1. perovskite CaSnO3(001)/BaHfN2(001): ML-r2SCAN+rVV10 (remark: this method failed a lab check) work of separation 0.88 J/m²
2. amorphous Sb19Se53Te28: ML-r2SCAN+rVV10 (remark: a learned potential made the glass) formation energy -0.02 eV/atom